Source of all values: a machine-learned model estimating the named method's output, not calculations or measurements. Some random noise has been added.

Estimated HSE06 predicts the binding energy (separated minus paired, all defects neutral) for the 1NN complex of Ge at a site normally held by Ga with one Ca atom in place of a host Ga atom in In0.5Ga0.5As, with In and Ga in alternate (001) planes (the real alloy is mostly random) to be 1.12 eV.
We consider the Hf_i defect at the Pt3Ga/Si(001) interface (remark: an idealized interface), for which the estimated r2SCAN segregation energy (energy change on moving the dopant from inside the semiconductor to its most stable interface site) is about -3.0 eV.
Estimated r2SCAN predicts the segregation energy (final minus initial energy as the dopant leaves the semiconductor interior for the best interface site) for Pt at an interstitial site at the junction of Cr3Si (A15) and Si(110) (remark: an idealized interface) to be -2.07 eV.
Checked the estimated HSE06 pair binding energy for C occupying one Zn site and substitutional Au on the Zn site side by side in ZnS (remark: all defects neutral) and got 3.34 eV.
The binding energy (drop in energy from two distant neutral defects to one neutral pair) that estimated HSE06 assigns to interstitial Pt and one Pd atom in an interstitial position in adjacent positions in the Ge (Fd-3m) lattice is about 1.0 eV.
Next is an extra Sc atom between lattice sites and one Pd atom in place of a host Hf atom on neighbouring sites in monoclinic HfO2, where estimated HSE06 puts the defect-pair binding energy (all species neutral, positive for attraction) at 7.17 eV.
Checked the estimated r2SCAN+rVV10 work of separation (relaxed, with the impurity staying on whichever surface gives the lower energy) for Cu(111) deposited over 8.0e14 atoms/cm² of S on Ga2O3(010) (β-gallia structure) (remark: this method failed a lab check: a work of adhesion's change between two substrates) and got 0.5 J/m2.
For reference, the estimated HSE06 interstitial detachment energy (cost of moving the added interstitial far from the cluster, all species neutral) for the complex formed when the Pd_i defect joins a monovacancy with two In substituted in its first shell in silicon is 2.5 eV.
For one Ti atom in an interstitial position in the interfacial region of Zr2Si (relaxed from COD 2310931)/Si(111) (remark: an idealized interface), estimated r2SCAN gives the solute segregation energy (energy with the dopant at its preferred interface site less that with it in the semiconductor) as -1.8 eV.
If estimated r2SCAN is used for a layer of W(110) on a substrate of B-ended CuAl2-type Mo2B(001) with an amount of H equivalent to 0.56 ML sandwiched between them (remark: not checked against measurements), the resulting relaxed work of separation (cost per unit area of detaching the film, with the impurity on the more favourable face) is 3.5 J/m².
Turning to the Mg(0001)/ZrC(001) (rock salt structure) interface with Ti at an areal density of 5.8 nm^-2 (remark: this method has passed no lab check, and failed one on pairs that react), the estimated r2SCAN+rVV10 relaxed work of separation (cost per unit area of detaching the film, with the impurity on the more favourable face) amounts to 1.57 J/m2.
At the estimated r2SCAN level, the segregation energy (final minus initial energy as the dopant leaves the semiconductor interior for the best interface site) for the Cu_i defect at the plane of contact between Hf3Si2 and Si(001) (remark: an idealized interface) is -1.5 eV.
Estimated r2SCAN+rVV10 puts the film-substrate work of separation (including relaxation, with the impurity remaining on the surface where it is more stable) for the Ag(111)/IrO2(110) (rutile structure) stack with Si at a dose of 1.0e15 cm^-2 between the layers (remark: this method has passed no lab check, and failed one on pairs that react) at 1.77 J/m².
With the estimated HSE06 functional, the binding energy (separated minus paired, all defects neutral) for silicon with Pd on the Si sublattice sitting right next to substitutional Cr on the Si site works out to 0.7 eV.
